Surrogate-model predictions

Compound & Method & Remark & Interfacial work of separation [J/m^2] \\
\hline
PtGe$_{2}$(010) [Pnnm] on Hf$_{3}$AlN(010) [Cmcm] & ML-estimated r2SCAN+rVV10 & - & 3.55 \\
LiF(110)/Pt$_{3}$Sn(111) interface & ML-estimated r2SCAN+rVV10 & this method failed a lab check: a work of adhesion's change between two substrates & 0.59 \\